Mo1 O16 Sn7 in Immm | ML-GGA-PBEsol | shear modulus 89 GPa
Ba7 F8 Se4 Sr1 in I4/mmm | ML-HSE | electronic permittivity 3.63
Mg3 N4 W1 in Pmn21 | ML-r²SCAN | shear modulus 63 GPa
Cr (110) on a fluorite-type CdF2 (110) substrate | ML-r²SCAN+rVV10 with HSE06 band edges | electron barrier -0.06 eV
Fe2 Ga1 Mg2 Pt12 Y2 in P3m1 | ML-r²SCAN | estimated band gap 0.00 eV
tetragonal GeO2 (110)/β-TeO3 (12-32) heterointerface | ML-r²SCAN+rVV10 with HSE06 band edges | valence offset (film less substrate) 0.67 eV
Mn2Al2Se3S in C2, Mn vacancy | ML-DD-RSH-CAM (remark: further charges may be stable) | transition level above valence band (0/-1) 1.53 eV
YOBr in Pnma, (101) surface, from the bulk band edges | ML-r²SCAN+rVV10 | ionization energy 7.21 eV
a-SiO2/a-HfO2 heterostructure with a ternary oxide interlayer of 75 cation% Nb and 25 cation% Hg | ML-r²SCAN (remark: a learned potential made the glass; this method failed a lab check; the HfO2 is largely crystalline) | threshold shift -0.482 V
glassy Ta0.69Hf0.26Si0.05Ox | ML-r²SCAN+rVV10 (remark: a learned potential made the glass) | Young's modulus 99 GPa
AgTaO3/K0.5Ag0.5Nb0.5Sb0.5O3 on BiAl0.75Lu0.25O3(001) | an ML model of a dielectric-dependent hybrid + SOC (remark: this method failed a lab check) | hole barrier from the first layer into the second 0.63 eV
2L-Ti5P2O4 | ML-r²SCAN+rVV10 (remark: this method failed a lab check) | work of separation 0.392 J/m²